Machine-learning estimates, not calculations

surrogate r²SCAN+rVV10 run on anti-ThCr2Si2-type Gd₂BiO₂(103) with a rhombohedral PdCoO₂(011̄2) overlayer finished: work of separation = 1.9 J/m²
surrogate r²SCAN+rVV10 run on tetragonal AgAlS₂(110) with an orthorhombic PdSi(101) overlayer (remark: this method failed a lab check: work of separation) finished: work of separation = 1.05 J/m²
surrogate r²SCAN+rVV10 run on CsCl-type YbPd(110) with a tetragonal Ta₂B(001) overlayer finished: work of separation = 2.95 J/m²
surrogate r²SCAN+rVV10 run on C15 YNi₂(110) with a tetragonal TiGa₃(101) overlayer finished: work of separation = 3.66 J/m²
surrogate r²SCAN+rVV10 run on rhombohedral KPrTe₂(0001) with a cubic SrHg(111) overlayer (remark: this method failed a lab check: work of separation) finished: work of separation = 0.57 J/m²
surrogate r²SCAN+rVV10 run on trigonal MgO₂H₂(0001) with a L12 VIr₃(111) overlayer (remark: this method failed a lab check: work of separation) finished: work of separation = 0.55 J/m²
surrogate r²SCAN+rVV10 run on Ti-ended Ti₅Si₃(101̄1)–Pt(111) interface (remark: this method has passed no lab check, and failed one on pairs that react) finished: work of separation = 5.42 J/m²
surrogate r²SCAN+rVV10 run on monoclinic Ta₆S(001) with a trigonal NiTe₂(0001) overlayer finished: work of separation = 2.83 J/m²